# Neural-network predictions for real and hypothetical materials (not first-principles results)

With ML-DFT-r2SCAN, we obtain for lanthanum ruthenium iridium germanide (LaRuIrGe2) (I-4m2) a reflectance (450 nm) of 41.7 %.

With ML-r2SCAN+U, we obtain for strontium lead uranium oxide (Sr7PbU16O48) (C2/m) a largest atomic moment of 0.98 μB.

Calculations on Co4CN (C2/c) with ML-DFT-r2SCAN yield a resistivity times mean free path along best axis of 18.5 ×10⁻¹⁶ Ω m².

Calculations on rubidium mercury oxide (RbHg2O2) (P-1) with ML-DFT-HSE06 yield an estimated least direct gap of 2.53 eV.

With ML-DFT-r2SCAN, we obtain for GaGeIrRh3Au (F-43m) an interband ε2 (1 eV) of 33.2.

With ML-DFT-r2SCAN, we obtain for intermetallic Ti2VPt3 (R-3m) a states at the Fermi level of 0.77 per eV per atom.

Calculations on Cu4Ag3Zn2 (C2/m) with ML-DFT-r2SCAN yield a lowest plasma frequency of 7.58 eV.

Calculations on intermetallic Ba2La3Ir2 (C2/m) with ML-DFT-r2SCAN yield an interband ε2 (1 eV) of 30.7.

Calculations on intermetallic BaZrAu2Ga (I-4m2) with ML-DFT-r2SCAN yield a Poisson ratio of 0.363.

With ML-r2SCAN shifted to the HSE06 gap, we obtain for GeMoS2O2 (Pnna) a Abbe number of 8.4.

With ML-DFT-r2SCAN, we obtain for Ni3GeAu4 (Cm) a reflectance (450 nm) of 52.2 %.

With ML-r2SCAN+U, we obtain for CeS4O6(OH)2I (Cc) a zero point energy of 102 meV/atom.

With ML-DFT-r2SCAN, we obtain for YPd12Bi3 (P4/mmm) a sunlight absorbed by an opaque piece of 39.8 %.

With ML-r2SCAN+rVV10, we obtain for strontium antimonide (Sr11Sb10) (I4/mmm) a density of 5.05 g/cm³.

With ML-DFT-r2SCAN, we obtain for Si3Ru4P4 (C2) an interband ε2 (0.75 eV) of 12.2.

Calculations on Ca5GaAl4Si5 (P-6m2) with ML-DFT-r2SCAN yield a cohesive energy with spin-orbit coupling of 3.87 eV/atom.